Machine-learning estimates, not calculations

Within estimated HSE06, Ba on Si's site next to F on O's site in α-quartz SiO2 is found to have an equilibrium binding energy at the valence band's top of 1.16 eV.
C on Si's site next to P on N's site in beta-Si3N4 was studied in estimated HSE06, where its complex binding energy with E_F at the conduction band's bottom equals 1.47 eV.
N on O's site next to Ta on Zn's site in wurtzite ZnO was studied in surrogate HSE06, where its binding energy of the neutral pair equals 2.43 eV.
Within ML-estimated HSE06, Fe on Ga's site next to Fe on Ga's site in β-Ga2O3 is found to have a binding energy with the Fermi level at the conduction band's bottom of -0.33 eV.